A fitted model's guesses for real and hypothetical materials (not first-principles results).

According to ML-hybrid DFT (HSE06), orthorhombic Pb(IO3)2 [Pbcn, #60] has a predicted band-gap energy of 3.8 eV.
At the ML-r²SCAN+rVV10, quasi-harmonic to first order level, tetragonal BaPdAgGe2 [I-4m2, #119] shows an average linear CTE at 300 K (r2SCAN) of 16 ppm/K.
At the ML-DFT (r2SCAN) level, cubic CaPt (111) [Fm-3m, #225] shows a γ_surf of 0.9 J m⁻².
According to ML-DFT (r2SCAN), trigonal InGeS3 (0001) [P-31m, #162] has an ionization energy of 6.5 eV.
At the ML-DFT (r2SCAN) level, the (010) surface of W2AuSi2 [C2/m] shows a γ_surf of 1.8 J m⁻².
At the ML-HSE06 + spin-orbit coupling level, an AlGaP (Al fraction 0.8125)/GaAsP (P fraction 0.1875) heterostructure, coherently strained to (110)-oriented In0.25Al0.75P (remark: this method failed a lab check) shows a conduction band offset ΔEc (positive if lower in the first layer) of 0.4 eV.
At the ML model of the study of a defect (r²SCAN, against HSE06's band edges) level, interstitial gallium (Ga_{i}) in cotunnite-type CaF2 (remark: further charges may be stable) shows a defect formation enthalpy at mid-gap EF under the growth conditions most favourable to the defect of 4.0 eV.
According to ML-DFT (r2SCAN), the (10-12) surface of Mo7Mn [P3] has a γ_surf of 3.0 J m⁻².